{"formula": "Ba2 Co1 Cr3 O9", "sg": "I41/a", "xc": "ML-r²SCAN+U", "isochoric specific heat capacity (298 K) [J/(g K)]": 0.457}
{"formula": "Cr2 Mg5 O18 Se2 Zn1", "sg": "P21/c", "xc": "ML-r2SCAN meta-GGA", "elastic stiffness constant C33 [GPa]": 190}
{"formula": "ordered MgSi0.5Ge0.5", "sg": "Amm2", "xc": "ML-r2SCAN meta-GGA", "first (lowest) plasmon energy [eV]": 15.0}
{"formula": "La2 Ni1 O6 W1", "sg": "C2/m", "xc": "ML-r²SCAN+U shifted to the HSE06 gap", "estimated absorption threshold measured from the band-gap energy [eV]": 0.262}
{"formula": "half-Heusler TiRhBi", "xc": "ML-r2SCAN meta-GGA", "hydrostatic charge coefficient dh (absolute value) [pC/N]": 0.00}
{"formula": "Be7 Mg1 P16 Si8", "sg": "P-4", "xc": "ML-r²SCAN shifted to the HSE06 gap", "estimated absorption threshold measured from the band-gap energy [eV]": 0.955}
{"formula": "Ag4 As6 Ca3 Hf2", "sg": "P31m", "case": "neutral V_{Ca} center", "xc": "ML-r2SCAN meta-GGA", "vacancy-induced Δμ_tot [μB]": -0.001}
{"formula": "Al4 Ra5 Se11", "sg": "Pmn21", "xc": "ML-r²SCAN+rVV10 and HSE06", "highest longitudinal-optic (LO) polar mode frequency [cm^-1]": 431}